Estimates for ideal, clean interfaces

We ran ML-predicted r2SCAN+rVV10 on V(110) [Im-3m] with a PtSn(10-11) [P6_3/mmc] overlayer and found that its work of separation is 3.69 J/m².

When PdTe(10-11) [P6_3/mmc] with a Ti2N(110) [P4_2/mnm] overlayer is calculated with ML-predicted r2SCAN+rVV10, the work of separation is 3.65 J/m².

When GeO2(10-11) [P3_121] with a Ni2B(101) [I4/mcm] overlayer is calculated with ML-predicted r2SCAN+rVV10 (remark: this method failed a lab check: work of separation), the work of separation is 2.07 J/m².

When BN(100) [F-43m] with a ScPt3(100) [Pm-3m] overlayer is calculated with ML-predicted r2SCAN+rVV10 (remark: this method failed a lab check: work of separation), the work of separation is 2.89 J/m².

When Pr2O3(0001) [P-3m1] with a ZnS(111)A [F-43m] overlayer is calculated with ML-predicted r2SCAN+rVV10, the work of separation is 1.25 J/m².

When BiAlO3(11-20) [R3c] with a Pr2O2S(01-11) [P-3m1] overlayer is calculated with ML-predicted r2SCAN+rVV10, the work of separation is 1.34 J/m².

We ran ML-predicted r2SCAN+rVV10 on I4/mmm TaNi2(001) on I4/mmm Y2BiO2(103) and found that its work of separation is 2.39 J/m².

When P-3m1 PtTe2(0001) on P42/mnm IrO2(101) is calculated with ML-predicted r2SCAN+rVV10, the work of separation is 0.86 J/m².

We ran ML-predicted r2SCAN+rVV10 on KBr(100) [Fm-3m] with a Xe(110) [Fm-3m] overlayer and found that its work of separation is 0.11 J/m².

When Ta-terminated TaN(0001) (ε-TaN structure) with a Nb(110) overlayer is calculated with ML-predicted r2SCAN+rVV10 (remark: this method has passed no lab check, and failed one on pairs that react), the work of separation is 5.37 J/m².

We ran ML-predicted r2SCAN+rVV10 on P63/mmc V2AlC(0001) on Pnma NiSi(111) and found that its work of separation is 4.96 J/m².

When Cu2CdSnTe4(101) [I-42m] with a FeP2(010) [Pnnm] overlayer is calculated with ML-predicted r2SCAN+rVV10, the work of separation is 1.15 J/m².

We ran ML-predicted r2SCAN+rVV10 on ZnAs(010) [Pbca] with a SrCN2(01-12) [R-3m] overlayer and found that its work of separation is 0.65 J/m².

We ran ML-predicted r2SCAN+rVV10 on AlPO4(10-10) [P3_121] with a HfO2(110) [Fm-3m] overlayer and found that its work of separation is 1.74 J/m².

We ran ML-predicted r2SCAN+rVV10 on Nb2Se(100) [C2/m] with a ZrMo2(111) [Fd-3m] overlayer and found that its work of separation is 3.13 J/m².

When P-6m2 WC(10-11) on Pnma GeSe(100) is calculated with ML-predicted r2SCAN+rVV10 (remark: this method failed a lab check: work of separation), the work of separation is 2.26 J/m².